Estimated by a model fitted to DFT

{"formula": "cubic TaIr3(100) deposited on cubic MgS(100)", "xc": "estimated r2SCAN+rVV10", "remark": "this method failed a lab check: work of separation", "ideal work of separation (W_sep) [J m-2]": 1.7}
{"formula": "P-3m1 MgAl2C2(10-11) on F-43m GaP(110)", "xc": "estimated r2SCAN+rVV10", "ideal work of separation (W_sep) [J m-2]": 0.8}